Estimates, from a fitted model

Each compound, then its ML-estimated band gap energy [eV]
Pnma Li3MoO4F is 4.83
Hf0.09Ti0.91S3 is 1.06
P21/c NaSnAsS5 is 2.13
Li0.25Na0.75SbSe2 is 1.26
LaN5Si2.55Sn0.45 is 3.97
Tl2SbV2S7 is 1.37
InSb0.04As0.96 is 0.36
Al0.7In0.3As is 2.02
I-42m Cu2NI4 is 1.32
ZnI1.92Br0.08O6 is 3.86
SnSr6Al2Se11 is 2.35
Se0.74Te0.26 is 1.36
R-3m ScCu0.9Cd0.1Ca0.01O2 is 3.75
P-3m1 La1.9Gd0.1O3 is 5.48
ZnInPS is 2.12
BaEu1.97Na0.03PtO5 is 1.80